Estimates from a network trained on simulations for possibly hypothetical materials (not simulated directly).

RbBeAcF₆ (space group No. 11) | ML-HSE06 hybrid DFT | estimated direct gap Eg^dir: 9.17 eV
Rb₃PuF₆ (space group No. 14) | ML-r2SCAN+U | estimated direct gap Eg^dir: 2.01 eV
BaLaDyZrO₆ (space group No. 82) | ML-HSE06 hybrid DFT (remark: 4f levels left out) | estimated direct gap Eg^dir: 5.59 eV
C₂₆H₂₂N₄O₂ (space group No. 2) | ML-r2SCAN+rVV10 | estimated direct gap Eg^dir: 2.21 eV
SrAc₂O₄ (space group No. 166) | ML-r2SCAN+U | estimated direct gap Eg^dir: 3.74 eV
Mg₂Co₂NiPdO₆ (space group No. 164) | ML-r2SCAN+U | estimated direct gap Eg^dir: 1.49 eV
Li₈HfO₆ (space group No. 148) | ML-HSE06 hybrid DFT | estimated direct gap Eg^dir: 7.06 eV
CsPN₂ (space group No. 15) | ML-r2SCAN meta-GGA | estimated direct gap Eg^dir: 4.08 eV
In4C4AsH12ClF12 (space group Cm) | ML-r2SCAN meta-GGA | estimated direct gap Eg^dir: 2.47 eV
CuGaS₄Se₈ (space group No. 111) | ML-r2SCAN meta-GGA | estimated direct gap Eg^dir: 0.93 eV
Ba₄TeSe₂S (space group No. 74) | ML-r2SCAN+rVV10 | estimated direct gap Eg^dir: 2.11 eV
Ca₇SeCl₁₂ (space group No. 148) | ML-HSE06 hybrid DFT | estimated direct gap Eg^dir: 5.71 eV
NbOBrCl₂ (space group No. 139) | ML-HSE06 hybrid DFT | estimated direct gap Eg^dir: 2.83 eV
KRbZnSn (space group No. 40) | ML-HSE06 hybrid DFT | estimated direct gap Eg^dir: 0.93 eV
Ba5Mn4O9 (space group Cmc21) | ML-HSE06 hybrid DFT | estimated direct gap Eg^dir: 2.77 eV
Li₁₁Ca₂Ga₅Al₆O₂₄ (space group No. 12) | ML-r2SCAN meta-GGA | estimated direct gap Eg^dir: 5.11 eV
Sr₉MgHg₂Te₁₂ (space group No. 65) | ML-HSE06 hybrid DFT | estimated direct gap Eg^dir: 1.59 eV
LaMoSe₃ (space group No. 62) | ML-r2SCAN+rVV10 | estimated direct gap Eg^dir: 0.61 eV
Mg2Al2S5 (space group P-3m1) | ML-HSE06 hybrid DFT | estimated direct gap Eg^dir: 3.17 eV
Mg₂FePaO₆ (space group No. 15) | ML-HSE06 hybrid DFT | estimated direct gap Eg^dir: 3.85 eV
Ga₄SbP₃ (space group No. 121) | ML-r2SCAN+rVV10 | estimated direct gap Eg^dir: 1.34 eV
Si₆H₅OF (space group No. 4) | ML-HSE06 hybrid DFT | estimated direct gap Eg^dir: 2.88 eV
Ti₃W(AsO₄)₆ (space group No. 146) | ML-r2SCAN+U+rVV10 | estimated direct gap Eg^dir: 3.28 eV
Ba₂ScCoO₆ (space group No. 107) | ML-r2SCAN+U | estimated direct gap Eg^dir: 0.48 eV